Machine-learning estimates, not calculations

According to estimated HSE, a Na-on-Al substitution neighboring a Fe-on-Al substitution (Na_Al–Fe_Al) in α-Al2O3 has a complex binding energy (Fe_Al (q = +1) + Na_Al (q = 0) ⇌ (Fe_Al–Na_Al) (q = +1), positive if bound) of 0.94 eV.
According to surrogate HSE, a Na interstitial neighboring a Sc-on-Hf substitution (Na_i–Sc_Hf) in monoclinic HfO2 [No. 14] (remark: shallow levels aren't counted) has a (+/0) level relative to the valence band maximum of 0.32 eV.
According to surrogate HSE, a N-on-O substitution neighboring an I-on-O substitution (N_O–I_O) in hafnon (HfSiO4) has a complex binding energy (I_O (q = +1) + N_O (q = +5) ⇌ (I_O–N_O) (q = +6), positive if bound) of -1.02 eV.
At the ML-HSE level, a Cu interstitial neighboring a F-on-O substitution (Cu_i–F_O) in monoclinic ZrO2 [No. 14] (remark: shallow levels aren't counted) shows a (0/-) level relative to the valence band maximum of 5.16 eV.
According to ML-estimated HSE, a Ni interstitial neighboring a Zn-on-Sn substitution (Ni_i–Zn_Sn) in rutile SnO2 has a complex binding energy (neutral defects, positive if bound) of 5.1 eV.
According to ML-HSE, a N-on-O substitution neighboring a Ba-on-Si substitution (N_O–Ba_Si) in quartz (SiO2) [No. 154] has a complex binding energy (neutral defects, positive if bound) of 2.79 eV.